Provenance: each value below was estimated by a machine-learned model emulating the named method, and none was calculated or measured. Some random noise has been added.

We consider corundum-type Al2O3(0001) coated with Sb(0001), with F at 2.00 monolayer coverage at the boundary (remark: this method failed a lab check: a work of adhesion's change between two substrates), for which the surrogate r2SCAN+rVV10 relaxed separation work (lower of the values for leaving the impurity on the film or on the substrate) is 1.1 J/m2.
Turning to the Zr_i defect directly beside Cd occupying one Ge site in SiGe (F-43m) (remark: all defects neutral), the surrogate HSE06 defect-pair binding energy amounts to 1.8 eV.
When the nearest-neighbour pair of substitutional P on the O site and substitutional In on the Sc site in Sc2O3 (Ia-3) is treated with surrogate HSE06, the neutral-state binding energy is 0.3 eV.
The predicted minimum segregation energy (interface minus semiconductor interior, at the most favourable site) for the Cr_i defect at the Cr/SiGe(001) interface (remark: an idealized interface), using surrogate r2SCAN, is -1.6 eV.
We consider F occupying one Ge site directly beside the O_i defect in SiGe, for which the surrogate HSE06 pair stabilization energy (energy saved by combining two neutral defects into a neutral complex) is 2.53 eV.
According to surrogate r2SCAN, the segregation energy for the La4Rh3 (relaxed from COD 1541074)/Si(111) interface with C occupying one Si site (remark: an idealized interface) equals -1.0 eV.
Based on surrogate r2SCAN, the interfacial segregation energy (energy at the preferred interface site, taking the semiconductor interior as zero) for an interface between Pt2Ge and Si(111) containing substitutional Al on the Si site (remark: an idealized interface) is estimated at -2.0 eV.
